Surrogate-model predictions

Q: What does ML-predicted r²SCAN+rVV10 give for the Cmcm Y3Ge4 (001)/P-43m Cu3TaSe4 (110) interface (remark: this method failed a lab check: work of separation)?
A: The work of separation is 1.07 J/m².

Q: What does ML-predicted r²SCAN+rVV10 give for the Cmcm ZrGe2 (021)/F-43m CuI (110) interface (remark: this method failed a lab check: work of separation)?
A: The work of separation is 0.82 J/m².

Q: What does ML-predicted r²SCAN+rVV10 give for the Fm-3m Al (110)/P-3m1 Nd2O3 (0001) interface (remark: this method failed a lab check: work of separation)?
A: The work of separation is 1.12 J/m².

Q: What does ML-predicted r²SCAN+rVV10 give for the Fm-3m Au (100)/I4_1md NbAs (101) interface?
A: The work of separation is 2.46 J/m².

Task: estimate the ML-predicted r²SCAN+rVV10 result for the Fm-3m Li2Te (111)/Pm-3m SrTiO3 (110) interface.
Answer: work of separation 0.65 J/m²

Q: What does ML-predicted r²SCAN+rVV10 give for R-3m Bi4Se3(0001) on P63/mmc AgCoO2(0001) (remark: this method failed a lab check: work of separation)?
A: The work of separation is 1.35 J/m².

Task: estimate the ML-predicted r²SCAN+rVV10 result for the P-3m1 MgO2H2 (0001)/Pmmm KAuO2 (001) interface.
Answer: work of separation 0.26 J/m²

Task: estimate the ML-predicted r²SCAN+rVV10 result for the P6/mmm YbSi2 (11-21)/Pm-3m ThTe (111) interface.
Answer: work of separation 2.41 J/m²

Q: What does ML-predicted r²SCAN+rVV10 give for the P2_12_12 Pd7Se4 (110)/Pnma Ni3B (010) interface?
A: The work of separation is 3.35 J/m².

Task: estimate the ML-predicted r²SCAN+rVV10 result for the I-4 ZnGa2Se4 (100)/R-3c LaAlO3 (01-12) interface.
Answer: work of separation 0.35 J/m²

Q: What does ML-predicted r²SCAN+rVV10 give for P-6m2 NbN(10-12) on I-42d MgSiAs2(101) (remark: this method failed a lab check: work of separation)?
A: The work of separation is 2.74 J/m².

Task: estimate the ML-predicted r²SCAN+rVV10 result for the Fd-3m Ge (110)/P2_1/m Bi2In4S9 (001) interface.
Answer: work of separation 1.19 J/m²